Surrogate-model predictions

The +3 state of I_As + V_As complex in AlAs (zinc-blende) was studied in ML-estimated r2SCAN, where its energy barrier for diffusion (excluding formation) equals 2.58 eV.